Machine-learning estimates, not calculations

I-42m Cu2CdSiTe4(001) on Cmcm SnSe(010) was studied in ML-predicted r2SCAN+rVV10, where its work of separation per unit area equals 0.48 J/m^2.